an ML model of a dielectric-dependent hybrid with spin–orbit coupling gives BiSc0.5Lu0.5O3/SrSnO3 on SrTiO3(001) (remark: this method failed a lab check) a conduction-band edge of SrSnO3 above that of BiSc0.5Lu0.5O3 of -0.6 eV.
an ML model of a dielectric-dependent hybrid with spin–orbit coupling gives a β-Al0.5In0.25Ga1.25O3/β-AlGa0.75In0.25O3 heterostructure grown on β-Al0.5In0.25Ga1.25O3(−201) (remark: this method failed a lab check) a conduction-band edge of β-AlIn0.25Ga0.75O3 above that of β-Al0.5In0.25Ga1.25O3 of 0.3 eV.